compound	space group	theory	average LO phonon energy [meV]
monoclinic Al<sub>2</sub>Si<sub>2</sub>O<sub>7</sub>	C2/m	ML-DFT-r2SCAN	90
orthorhombic BeCdS<sub>2</sub>	Aem2	ML-r2SCAN+rVV10 and r2SCAN	44
monoclinic KClSi<sub>3</sub>O<sub>2</sub>	P2<sub>1</sub>/c	ML-DFT-r2SCAN	35
triclinic Cu<sub>2</sub>BaSiOS<sub>3</sub>	P1	ML-DFT-r2SCAN	26
CsScO2	Pbca	ML-DFT-r2SCAN	41
KAsSe	Pnma	ML-r2SCAN+rVV10 and r2SCAN	17
orthorhombic ZrBi<sub>2</sub>CaS<sub>6</sub>	Ama2	ML-DFT-r2SCAN	30
triclinic BaAlO<sub>4</sub>B	P-1	ML-DFT-r2SCAN	45
NbOI3	C2	ML-r2SCAN+rVV10 and r2SCAN	45
monoclinic MgCu<sub>2</sub>Si<sub>2</sub>O<sub>7</sub>	P2<sub>1</sub>/c	ML-DFT-r2SCAN	69
triclinic Sc<sub>7</sub>Y<sub>8</sub>SbO<sub>24</sub>	P-1	ML-DFT-r2SCAN	68
monoclinic YLiO<sub>2</sub>	P2<sub>1</sub>/c	ML-DFT-r2SCAN	75
orthorhombic ScNd<sub>3</sub>O<sub>6</sub>	Cmc2<sub>1</sub>	ML-DFT-r2SCAN	64
Sr2IBrF2	P4/mmm	ML-r2SCAN+rVV10 and r2SCAN	27
orthorhombic SrSiN<sub>2</sub>	Pbca	ML-DFT-r2SCAN	54
monoclinic Sb<sub>2</sub>O<sub>5</sub>	C2	ML-DFT-r2SCAN	66
tetragonal Nb<sub>2</sub>O<sub>5</sub>	P4/nnc	ML-DFT-r2SCAN	82
GeTeO3	P41	ML-DFT-r2SCAN	51
TmVS4	I41/amd	ML-DFT-r2SCAN	30
orthorhombic C<sub>4</sub>Li<sub>14</sub>F<sub>5</sub>N<sub>2</sub>Sc	Ibam	ML-r2SCAN+rVV10 and r2SCAN	63
triclinic CdSi<sub>2</sub>O<sub>5</sub>	P-1	ML-DFT-r2SCAN	61
orthorhombic YO<sub>2</sub>H<sub>2</sub>F	Pnma	ML-DFT-r2SCAN	62
MgBeTe2	I-42d	ML-r2SCAN+rVV10 and r2SCAN	43
Rh3BrCl2O3	P-1	ML-r2SCAN+rVV10 and r2SCAN	50